Estimates for ideal, clean interfaces

When P63/mmc Pt2B(0001) grown on Pm-3m ThRh3(111) is calculated with estimated r²SCAN+rVV10, the work of separation W_sep is 3.9 J/m2.
We ran estimated r²SCAN+rVV10 on the Ta(110)/fluorite-structured PbF2(111) interface (remark: this method failed a lab check: a work of adhesion's change between two substrates) and found that its work of separation W_sep is 1.8 J/m2.
When Pm-3m PrB6(111) grown on Cmcm Ca3VN3(010) is calculated with estimated r²SCAN+rVV10 (remark: this method failed a lab check: work of separation), the work of separation W_sep is 1.1 J/m2.
We ran estimated r²SCAN+rVV10 on Fd-3m LuIr2(100) grown on Cmcm ZrSi(010) and found that its work of separation W_sep is 4.4 J/m2.